# A fitted model's guesses for known or invented materials (not calculations)

crystal & space group & system & functional & IP [eV] \\
\hline
Ti$_3$Zn$_2$O$_8$ & #36 & (100) facet, from the bulk band edges & ML-DFT-HSE06 & 7.64 \\
SrBePO$_4$F & #2 & (01$\bar{1}$) facet, from the bulk band edges & ML-r2SCAN+U & 7.74 \\
PdSrS$_2$ & #122 & (110) facet, from the bulk band edges & ML-r2SCAN+rVV10 & 4.62 \\
Zn$_2$GeON$_2$ & #186 & (10$\bar{1}$0) facet, from the bulk band edges & ML-DFT-r2SCAN & 5.89 \\
CaBi2F8 & C2/m & (131) surface, from the bulk band edges & ML-DFT-r2SCAN & 7.55 \\
Sc$_2$O$_2$Se & #139 & (100) facet, from the bulk band edges & ML-DFT-r2SCAN & 4.56 \\
YbTl2SbTe5O17 (11-20) surface & P63mc & from the bulk band edges & ML-DFT-r2SCAN & 6.59 \\
Bi$_2$GeSe$_4$ & #160 & (01$\bar{1}$5) facet, from the bulk band edges & ML-DFT-HSE06 & 4.98 \\
Ca$_2$TeS & #194 & (10$\bar{1}$0) facet, from the bulk band edges & ML-DFT-HSE06 & 5.05 \\
Ra3Mn2O8 & R-3m & (01-15) surface, from the bulk band edges & ML-r2SCAN+U & 5.19 \\
MnBiBa$_2$S$_5$ & #36 & (010) facet, from the bulk band edges & ML-r2SCAN+rVV10 & 5.50 \\
ordered Ba0.5Ca0.5PuO3 (120) surface & Pmn21 & from the bulk band edges & ML-DFT-r2SCAN & 3.92 \\
Ca$_5$BaTe$_6$ & #12 & (001) facet, from the bulk band edges & ML-r2SCAN+rVV10 & 3.77 \\
BeLi$_2$SiTe$_4$ & #121 & (110) facet, from the bulk band edges & ML-DFT-HSE06 & 5.68 \\
Ga$_2$Ge$_2$TeSe & #160 & (01$\bar{1}$8) facet, from the bulk band edges & ML-DFT-HSE06 & 4.90 \\
NbCo$_2$Na$_3$O$_6$ & #12 & (010) facet, from the bulk band edges & ML-r2SCAN+U & 4.28 \\